WN(101̄0) on CaAl₄O₇(100) / ML-r²SCAN+rVV10 with HSE06 band edges (remark: this method failed a lab check) / electron barrier 2.23 eV
monoclinic calcium iridium tantalum oxide Ca₂IrTaO₆ in C2/m, neutral oxygen monovacancy (V(O)), μ_O at the O-rich limit / ML-r2SCAN meta-GGA / defect formation energy 4.53 eV
orthorhombic PaCs₂Te₃O₁₂ in Pmm2 / ML-r2SCAN meta-GGA / phonon-limited resistivity at 300 K 37.1 μΩ cm
CaGeSe2 in P21/m / ML-HSE06 hybrid DFT / electronic permittivity 10.5
amorphous Hf0.5Si0.5O1.45N0.36 on monolayer WSe2 / ML-r²SCAN with hybrid band edges (remark: a learned potential made the glass; this method failed a lab check) / electron barrier 1.46 eV
orthorhombic Co₇Cr₇Sc₃GeB₅₆ in P2₁2₁2 / ML-vdW-DF-cx / predicted band gap 0.00 eV
trigonal AlCdIO₆ in P3̄1c, neutral aluminum monovacancy (V(Al)), μ_Al at the Al-rich limit / ML-r2SCAN meta-GGA / defect formation energy 13.20 eV
SeRh2As2 in I4/mmm / ML-r2SCAN meta-GGA / mean linear thermal expansion at 300 K 9.5 ppm/K
melt-quenched amorphous hafnium aluminum zirconium oxynitride (Al/(Hf+Al+Zr) = 0.27, Zr/(Hf+Al+Zr) = 0.03, N/(N+O) = 0.05) / ML-r²SCAN+rVV10 (remark: a learned potential made the glass) / Young's modulus 156 GPa
(101)-oriented orthorhombic zirconium vanadium arsenide ZrVAs surface in Pnma / ML-r²SCAN+rVV10 / surface energy 2.21 J/m2
Y(0001) on MgCO3(10−14) (calcite structure) / ML-r²SCAN+rVV10 with HSE06 band edges / electron barrier 1.63 eV
GaAs0.8125Sb0.1875/Hg0.375Zn0.625S on InP(110) / ML-HSE06+SOC (remark: this method failed a lab check) / hole barrier from the first layer into the second 1.10 eV
melt-quenched amorphous Zn₀.₄₆Ge₀.₂₉W₀.₁₅Ga₀.₁O₁.₆₄ / ML-r²SCAN+rVV10 (remark: a learned potential made the glass) / density 5.38 g/cm³
a-Ba₂Sc₂O₅/GaN interface / ML-r²SCAN with hybrid band edges (remark: a learned potential made the glass; this method failed a lab check) / electron barrier 1.55 eV
Fm-3m BaF2(111) on C2/c BiO2(111) / ML-r²SCAN+rVV10 with HSE06 band edges / valence offset (film less substrate) -1.81 eV
tetragonal SmOF in P4/nmm, terbium-for-samarium substitution (Tb(Sm)), under the most favorable growth conditions for the defect / ML-r²SCAN with HSE06 band edges (remark: further charges may be stable) / formation energy with Fermi level in mid gap 0.07 eV
triclinic Al₆Sc₃Lu₄HoSm₂O₂₄ in P1 / ML-r2SCAN meta-GGA / static permittivity 20.7
(012)-oriented orthorhombic iron gallium germanide FeGaGe surface in Fddd / ML-r2SCAN meta-GGA / adsorption energy of H by r2SCAN -0.23 eV
monoclinic strontium calcium cadmium oxide Sr₃Ca₁₂CdO₁₆ in C2/c / ML-r2SCAN meta-GGA / electronic permittivity by r2SCAN 3.57
ZrMo2N4 in C2/c / ML-r2SCAN meta-GGA / energy of formation -1.00 eV/atom
1L-MoS₂/W(110) interface / ML-r²SCAN+rVV10 with HSE06 band edges (remark: this method failed a lab check) / electron barrier 0.79 eV
amorphous Sb12Al6Se82 / ML-r²SCAN with HSE06's shift (remark: a learned potential made the glass; this method failed a lab check) / predicted Tauc gap 1.30 eV
RbLuSe₂(101̄1)/CaTa₄O₁₁(101̄2) / ML-r²SCAN+rVV10 with HSE06 band edges / valence offset (film less substrate) 2.59 eV
Ca2TaVO6 in P21/c / ML-r²SCAN+U and HSE06 / static permittivity 24.0